{"compound": "InAs0.875Sb0.125/GaAs0.625Sb0.375 on GaAs(001)", "method": "ML-HSE06 with spin–orbit coupling", "remark": "this method failed a lab check", "electron barrier from the first layer into the second [eV]": 0.7}
{"compound": "trigonal BCs₂HO₂", "space_group": "#143", "method": "ML-r2SCAN", "predicted band gap [eV]": 4.2}
{"compound": "monoclinic C₃Hf₂P₂TiZr₂", "space_group": "#12", "method": "ML-r2SCAN", "formation energy [eV/atom]": -1.2}
{"compound": "Ti8C7N", "space_group": "Fm-3m", "method": "ML-r2SCAN", "predicted band gap [eV]": 0.0}
{"compound": "a-GaGeS (atomic ratio Ga:Ge:S = 24:16:60)", "method": "ML-HSE06", "remark": "a learned potential made the glass", "predicted gap without tail states [eV]": 2.9}
{"compound": "a-Ti₁₉La₁₅.₄Mg₂.₂O₆₃.₄", "method": "ML-r2SCAN", "remark": "a learned potential made the glass", "formation energy [eV/atom]": -3.2}
{"compound": "GeSi2", "space_group": "Imma", "system": "Ge vacancy", "method": "ML-r2SCAN with HSE06 band edges", "remark": "further charges may be stable", "transition level above valence band (0/-1) [eV]": 0.6}
{"compound": "PdTe₂/ML HfSe₂", "method": "ML-r2SCAN+rVV10", "unrelaxed work of separation [J/m²]": 0.3}
{"compound": "rhombohedral MoO₁₂Y₆", "space_group": "#148", "system": "H interstitial", "method": "ML-DD-RSH-CAM", "remark": "further charges may be stable", "transition level above valence band (+1/0) [eV]": 3.3}
{"compound": "orthorhombic AlV₂W", "space_group": "#40", "method": "ML-r2SCAN", "plasma frequency [eV]": 2.8}
{"compound": "(010)-oriented double perovskite Ca₂InO₆Ta surface", "system": "from the bulk band edges", "method": "ML-r2SCAN", "ionization energy [eV]": 7.1}
{"compound": "Cu3Au(111) on YF3(111) (β-YF3 structure)", "method": "ML-r2SCAN+rVV10 with HSE06 band edges", "electron barrier [eV]": 4.4}